Machine-learning estimates, not calculations

film of Pd₂₀Te₇(011̄2) on K₂HgO₂(001)
functional: ML-r²SCAN+rVV10
remark: this method failed a lab check: work of separation
W_sep: 0.55 J/m²